Machine-learning estimates, not calculations

crystal	method	remark	work of separation [J/m²]
TiSi2(001) [Fddd]/hexagonal Ti2AlC(0001) interface	ML-r2SCAN+rVV10	-	4.31
rhombohedral SmSI(0001)/cubic GaP(100) interface	ML-r2SCAN+rVV10	-	0.23
Pu2C3-type Y2C3(110)/fcc Ni(110) interface	ML-r2SCAN+rVV10	-	3.48
tetragonal Ti2N(110)/hexagonal LaGa2(0001) interface	ML-r2SCAN+rVV10	-	3.26
cubic CoSi2(111)/β′-TaRu(110) interface	ML-r2SCAN+rVV10	-	4.41
R-3m PtCoO2(11-20) on I41/amd Sn(100)	ML-r2SCAN+rVV10	-	2.04
orthorhombic ScGe(001)/orthorhombic La3TaO7(110) interface	ML-r2SCAN+rVV10	this method failed a lab check: work of separation	1.47
hexagonal La(0001)/rhombohedral RbTmO2(10-14) interface	ML-r2SCAN+rVV10	this method failed a lab check: work of separation	1.32
bcc W(110)/cubic MgPd(111) interface	ML-r2SCAN+rVV10	-	3.52
Pnma Pt2Ge3(201) on P213 RhSi(100)	ML-r2SCAN+rVV10	-	2.25
P-3m1 ThCu2P2(0001) on P63mc CdS(10-10)	ML-r2SCAN+rVV10	-	0.94
Fd-3m Fe3O4(100) on F-43m GaSb(100)	ML-r2SCAN+rVV10	this method failed a lab check: work of separation	1.24
hexagonal PdTe(10-10)/trigonal Sb2Te(0001) interface	ML-r2SCAN+rVV10	-	0.39
fcc Rh(110)/hexagonal ZrNi3(10-10) interface	ML-r2SCAN+rVV10	-	4.75
P6/mmm HfB2(11-20) on Fm-3m Pb(100)	ML-r2SCAN+rVV10	-	2.03
tetragonal PdHg(110)/cubic ZnS(110) interface	ML-r2SCAN+rVV10	this method failed a lab check: work of separation	0.69
C40 TaGe2(0001)/hexagonal LiPd(10-10) interface	ML-r2SCAN+rVV10	-	3.12
R-3m RbLuS2(10-14) on P42/mnm MgTa2O6(101)	ML-r2SCAN+rVV10	-	0.95
δ-Ni2Si(001)/body-centered tetragonal In(101) interface	ML-r2SCAN+rVV10	-	2.44
orthorhombic CaAg(010)/rhombohedral Sr2NBr(10-11) interface	ML-r2SCAN+rVV10	this method failed a lab check: work of separation	0.44
orthorhombic ZnSiN2(010)/rhombohedral Ga2O3(01-12) interface	ML-r2SCAN+rVV10	-	3.26
rhombohedral Ni3C(11-23)/tetragonal CoSn2(101) interface	ML-r2SCAN+rVV10	-	2.98
tetragonal MnAl(001)/cubic VN(100) interface	ML-r2SCAN+rVV10	-	4.62
monoclinic TaSb2(001)/tetragonal Bi2O2Te(112) interface	ML-r2SCAN+rVV10	this method failed a lab check: work of separation	1.99
rhombohedral Bi(0001)/TiO2(110) [P42/mnm] interface	ML-r2SCAN+rVV10	this method failed a lab check: work of separation	0.37
P42/mnm MgF2(101) on Fddd RuAl2(001)	ML-r2SCAN+rVV10	-	0.77
orthorhombic V6Si5(011)/tetragonal Mo2B(101) interface	ML-r2SCAN+rVV10	-	4.74
trigonal Ag2BaS2(0001)/cubic ZrO2(110) interface	ML-r2SCAN+rVV10	-	0.98
bcc Li(100)/cubic BP(110) interface	ML-r2SCAN+rVV10	this method failed a lab check: work of separation	2.27
cubic Ta3Al2C(100)/orthorhombic Co2Si(001) interface	ML-r2SCAN+rVV10	-	4.21
Pm-3m CoAl(110) on Cmcm BaPd(010)	ML-r2SCAN+rVV10	-	1.51
hexagonal La(0001)/hexagonal Be(0001) interface	ML-r2SCAN+rVV10	-	2.79